# ML estimates

1. ordered Ba2.625Sr0.375Bi in F-43m, neutral bismuth vacancy defect, Bi-rich limit: ML-r2SCAN+rVV10 defect formation energy 3.59 eV
2. PtSn4 on AlN(0001): ML-r2SCAN with HSE06 band edges (remark: this method failed a lab check) Ec − EF at the interface 2.49 eV
3. HfSc2Pt3 in P-3m1: ML-DFT-PBEsol ΔEf -1.12 eV/atom
4. perovskite erbium orthochromite, neutral chromium vacancy defect, Cr-rich limit: ML-r2SCAN+U defect formation energy 7.34 eV
5. Ti5Al7O10 in Ama2, (100) surface: ML-DFT (r2SCAN) E_vac − EF 3.76 eV
6. K2Ga4CoSe2S6 in P2_1/c: ML-DFT (r2SCAN) G 13.6 GPa
7. Ga3O5 in P-1: ML-HSE06, on the structure from r2SCAN+U ion-clamped dielectric constant from the HSE06 hybrid functional 3.50
8. ordered Ba0.2Sr0.8O in Immm: ML-r2SCAN+rVV10 mh* 1.36 mₑ
9. ErZnSn in P63mc: ML-DFT (r2SCAN) plasma frequency 2.86 eV
10. melt-quenched amorphous Fe0.57W0.14B0.29: ML-DFT (r2SCAN) (remark: a learned potential made the glass) density 9.60 g/cm3
11. Al3Sc(111) in contact with ReB2(10−10): ML-r2SCAN+rVV10 (remark: this method failed a lab check) reversible work per unit area to separate the interface into two free surfaces 4.02 J/m2
12. AgZn6AlTe2S6 in Pmn2_1, nickel-on-silver substitution: ML-r2SCAN with HSE06 band edges (remark: further charges may be stable) (0/-) defect level above the top of the valence band 2.24 eV
13. amorphous La50Bi34W16 oxide: ML-r2SCAN+rVV10 (remark: a learned potential made the glass) modulus of elasticity in tension 55 GPa
14. glassy Ti0.64Hf0.36O2: ML-DFT (r2SCAN) (remark: a learned potential made the glass) static dielectric constant ε0 25.7
15. TiRhBi in F-43m: ML-r2SCAN+rVV10 bulk modulus B0 141 GPa
16. Ca2InBiSe5 in Cmc21, (100) surface, from the bulk band edges: ML-hybrid DFT (HSE06) IP 5.48 eV
17. Pb3CdF8 in Pm-3m, (100) surface plane, from the bulk band edges: ML-hybrid DFT (HSE06) IP 7.49 eV
18. HgCd2SeS2 in Cmc2_1, yttrium-on-cadmium substitution: ML-DD-RSH-CAM (remark: further charges may be stable) (+/0) defect level above the top of the valence band 1.80 eV
19. Ta3W2Os in Cmmm: ML-DFT (r2SCAN) bulk resistivity at room temperature 6.7 μΩ cm
20. crystalline Zr3Mo electrode on a-HfO2, with 2 O/nm² at the interface: ML-DFT (r2SCAN) (remark: a learned potential made the glass; this method failed a lab check) effective work function (EWF) 3.56 eV
21. InAs1−xPx (x = 0.75)/In0.25Ga0.75As0.25Sb0.75, coherently strained to (001)-oriented GaSb: ML-HSE06 + SOC (remark: this method failed a lab check) valence band offset Ev(InAs0.25P0.75) − Ev(In0.25Ga0.75As0.25Sb0.75) -0.65 eV
22. film of Cmcm NiB(010) on Pca2_1 HfO2(210): ML-r2SCAN+rVV10 with HSE06 band edges (remark: this method failed a lab check) Ec − EF at the interface 2.72 eV
23. AgGeF3 in P2_1/c: ML-hybrid DFT (HSE06) ion-clamped dielectric constant 2.83
24. VN(100)/monolayer PtS2 junction: ML-r2SCAN+rVV10 with HSE06 band edges (remark: this method failed a lab check) Ec − EF at the interface 0.65 eV
25. bilayer Ga (group 64): ML-r2SCAN+rVV10 (remark: this method failed a lab check) energy per unit area required to separate the layers 0.362 J/m2
26. ordered Cd0.8Mg0.2Te in I-4, (120) surface plane: an ML model of the study of adsorption in HSE06 (starting from r2SCAN+rVV10's structures) E_ads(S) from HSE06 0.60 eV
27. K2CoGe3O8 in P1: ML-r2SCAN+U ΔEf -1.90 eV/atom
28. K3TlGe4I12 in P-1: ML-GW (G₀W₀@r2SCAN) estimated electronic band gap 2.76 eV
29. Cs2Li3AlO4 in Ibam, Ti on Li's site: an ML model of the study of a defect (r2SCAN, against HSE06's band edges, with one trapped carrier's self-interaction removed) (remark: further charges may be stable) defect formation enthalpy at mid-gap EF under the growth conditions most favourable to the defect 1.70 eV
30. brownmillerite Sr2ScGaO5, (110) surface plane: ML-r2SCAN+U IP 4.54 eV
31. Y17Zr6VO36 in P1: ML-r2SCAN, with HSE06's ε∞ εs 15.5
32. Pna21 MgSiN2(010) on P-43m Cu3VS4(110): ML-r2SCAN+rVV10 (remark: this method failed a lab check) work per unit area to separate the interface into two free surfaces 0.99 J/m2